Surrogate-model predictions for real and hypothetical materials (not calculations):

ML-r²SCAN gives Ca9Al14Ga7Ir12 [P4mm] a room-temperature resistivity of 42 μΩ·cm.
ML-r²SCAN gives V at infinite dilution in tin [Im-3m] a solution energy E_sol (elemental solute reference) of 0.7 eV.
ML-r2SCAN+rVV10 with HSE06 band edges predicts that the Zn(0001)–WSSe monolayer (Se side down) interface (remark: this method failed a lab check) has an n-type Schottky barrier height of 0.8 eV.
ML-r²SCAN predicts that La2Zr3Cu2Rh4 [C2/m] has a bare plasma frequency ω_pl of 2.9 eV.
ML-HSE06 gives SrNiO2 [P212121] a predicted band gap E_g of 3.6 eV.
ML-HSE06 gives TbY3Al12O24 [Pmc21] a formation energy from the elements of -3.3 eV atom⁻¹.
ML-r²SCAN predicts that Fr2NaAgF6 [Fm-3m] has a hole effective mass m_p* of 11 m0.
ML-HSE06 gives Na3Y2USe6(20-1) [C2/m] (from the bulk band edges) a valence band maximum below the vacuum level of 3.4 eV.
ML-r²SCAN gives LiSi2(0001) [P6222] a vacuum work function of 3.6 eV.
ML-r²SCAN gives Sm3Sc6Fe4Sb3P9 [C2/m] a bare plasma frequency ω_pl of 1.5 eV.
ML-r2SCAN+U predicts that Zn2CdNi3O6 [Pm] has a predicted band gap E_g of 1.0 eV.
ML-r²SCAN gives PuTi5SbSe5 [Cm] an elastic shear modulus of 45 GPa.
ML-r²SCAN gives amorphous Ba71Si29 oxynitride with 50% N (remark: a learned potential made the glass) a total dielectric constant (electronic + ionic) of 17.
ML-r²SCAN gives HfZrS4(100) [P21/c] (from the bulk band edges) a valence band maximum below the vacuum level of 6.6 eV.
ML-HSE06 gives Te2Se2O3 [P21] a predicted band gap E_g of 1.9 eV.
ML-r2SCAN with hybrid band edges predicts that amorphous Ta0.6Al0.4O1.8Sb0.2 on GaN (remark: a learned potential made the glass; this method failed a lab check) has a conduction-edge offset (insulator relative to the semiconductor) of 1.4 eV.